Surrogate-model predictions

We ran ML-r²SCAN+rVV10 on Pd3Te2(010) [Cmcm] grown on CoGa(110) [Pm-3m] and found that its work of separation is 2.22 J/m². When Fm-3m Co(100) on P63/mmc Ti2GaN(10-10) is calculated with ML-r²SCAN+rVV10, the work of separation is 2.59 J/m². When Cr3C(010) [Pnma] grown on Te2O5(100) [P2_1] is calculated with ML-r²SCAN+rVV10 (remark: this method failed a lab check: work of separation), the work of separation is 4.72 J/m². When Ta3AlC2(0001) [P6_3/mmc] grown on K2O(111) [Fm-3m] is calculated with ML-r²SCAN+rVV10 (remark: this method failed a lab check: work of separation), the work of separation is 0.86 J/m².